Formula	Symmetry	Case	Theory	Remark	Result
Cs2DyF5	Cmcm	-	ML-r²SCAN	-	elastic shear modulus 11.2 GPa
U(PO<sub>4</sub>)Cl	Cmcm	(110) slab	ML-r²SCAN	-	ionization potential (IP) 6.50 eV
Ta<sub>2</sub>Ni<sub>3</sub>O<sub>8</sub> (tantalum nickel oxide)	Pbam	Ta monovacancy (V<sub>Ta</sub>)	ML-r²SCAN with HSE06 band edges	further charges may be stable	(+/0) thermodynamic transition level above the valence band edge 0.66 eV
SeO2	P41212	Se and O on each other's sites, charge: 0	ML-r²SCAN	-	energy cost of swapping two nearby atoms 4.06 eV
Y2TeO6	C2/m	Nb on Y's site	ML-DD-RSH-CAM	further charges may be stable	(0/-) thermodynamic transition level above the valence band edge 5.40 eV
Ga<sub>0.6875</sub>Al<sub>0.3125</sub>P/In<sub>0.625</sub>Ga<sub>0.375</sub>As<sub>0.5625</sub>P<sub>0.4375</sub> heterojunction, pseudomorphic on GaAs(001)	-	-	ML-HSE06 + spin-orbit coupling	this method failed a lab check	valence band offset (Ga<sub>0.6875</sub>Al<sub>0.3125</sub>P relative to In<sub>0.625</sub>Ga<sub>0.375</sub>As<sub>0.5625</sub>P<sub>0.4375</sub>) -0.45 eV
dashkovaite (C<sub>2</sub>H<sub>6</sub>MgO<sub>6</sub>)	-	-	ML-r²SCAN+rVV10	-	isotopically pure average lattice thermal conductivity at 300 K (r2SCAN, BTE) 2.38 W/m-K
Bi<sub>8</sub>Te<sub>10</sub>SO	C2/m	-	ML-r²SCAN	-	bulk elastic modulus 22.5 GPa
Ca2MgUO6	P21/c	-	ML-r²SCAN	-	ε<sub>∞</sub> 3.95
La<sub>3</sub>Co<sub>5</sub>In<sub>2</sub>Si<sub>5</sub> (lanthanum cobalt indium silicide)	I4mm	-	ML-r²SCAN	-	elastic shear modulus 59 GPa
Ag(001) on C-ended W2C(110) (ζ-Fe2N structure)	-	-	ML-r²SCAN+rVV10	this method failed a lab check	work of separation 1.99 J m⁻²
Os(0001) on Ca-ended CaTiO3(010) (orthorhombic perovskite structure)	-	-	ML-r²SCAN+rVV10 with HSE06 band edges	-	n-type SBH 1.15 eV
BaYHO<sub>2</sub>	F-43m	-	ML-r²SCAN	without LO-TO splitting	highest Γ-point phonon frequency 922 cm^-1
CaCd<sub>2</sub>As<sub>2</sub> (calcium cadmium arsenide)	P-3m1	(10-11) slab	ML-r²SCAN+rVV10	-	ionization potential (IP) 4.10 eV
non-crystalline 88SiO<sub>2</sub>–12TiO<sub>2</sub> (mol%)	-	-	ML-r²SCAN	a learned potential made the glass	estimated electronic band gap taking tail states into account 4.03 eV
MgPd<sub>9</sub>Ga<sub>2</sub> intermetallic	P4/mmm	-	ML-r²SCAN	-	formation enthalpy -0.45 eV per atom
Hf<sub>3</sub>S (hafnium sulfide)	R-3	(0001) slab	ML-r²SCAN	-	work function φ 4.20 eV
CuInSi4P4	P1	-	ML-r²SCAN	without LO-TO splitting	highest Γ-point phonon frequency 497 cm^-1
In<sub>2</sub>AsP(001)/YPd<sub>3</sub> interface	-	-	ML-r²SCAN with HSE06 band edges	this method failed a lab check	n-type SBH -0.10 eV
Zn<sub>4</sub>Cu<sub>2</sub>NiSn intermetallic	C2/m	-	ML-r²SCAN	-	bulk elastic modulus 114 GPa
Nb<sub>2</sub>NS<sub>5</sub>	Amm2	-	ML-r²SCAN	-	ħω_p 2.33 eV
Au<sub>2</sub>HfSe<sub>3</sub> (gold hafnium selenide)	C2/m	(20-1) slab	ML-r²SCAN+rVV10	-	ionization potential (IP) 5.45 eV
non-crystalline 64.3ZnO–19Al<sub>2</sub>O<sub>3</sub>–16.7SnO<sub>2</sub> (mol%)	-	-	ML-r²SCAN+rVV10	a learned potential made the glass	elastic modulus (E) 114 GPa
Ba<sub>2</sub>Sm<sub>6</sub>Ga<sub>3</sub>Ge<sub>15</sub> (barium samarium gallium germanide)	P3c1	-	ML-r²SCAN	-	bulk elastic modulus 67 GPa
AlAs(110)/CoSi<sub>2</sub> interface	-	-	ML-r²SCAN	-	interfacial energy γ 1.59 J m⁻²
ScAlN<sub>2</sub>(100) [wurtzite (11-20)] on a tetragonal HfO<sub>2</sub>(100) substrate, fit 2	-	-	ML-r²SCAN+rVV10	this method failed a lab check	work of separation 2.24 J m⁻²
TaRuAs	F-43m	Si on As's site, in the growth that favours it most	ML-r²SCAN with HSE06 band edges	further charges may be stable	defect formation energy with E<sub>F</sub> halfway between the VBM and CBM 0.63 eV
SbO(VO<sub>4</sub>)	C2/c	-	ML-r²SCAN	without LO-TO splitting	highest Γ-point phonon frequency 1003 cm^-1
Ir(001) bonded to NbN(001) (rock salt type)	-	-	ML-r²SCAN+rVV10	this method failed a lab check	work of separation 3.98 J m⁻²
Ca2PtP	Ccce	-	ML-r²SCAN	-	elastic shear modulus 31.8 GPa
La0.5Bi0.5In0.5Y0.5O3/Ba0.5Sr0.5HfO3 on NdScO3(001)	-	-	an ML model of a dielectric-dependent hybrid + spin-orbit coupling	this method failed a lab check	conduction band offset (Ba<sub>0.5</sub>Sr<sub>0.5</sub>HfO<sub>3</sub> relative to La<sub>0.5</sub>Bi<sub>0.5</sub>In<sub>0.5</sub>Y<sub>0.5</sub>O<sub>3</sub>) 0.63 eV
Ni<sub>2</sub>CaGe<sub>2</sub>O<sub>7</sub>	P-42<sub>1</sub>m	neutral O monovacancy (V<sub>O</sub>), in the oxygen-rich limit	ML-HSE	-	formation energy E<sub>f</sub> 3.12 eV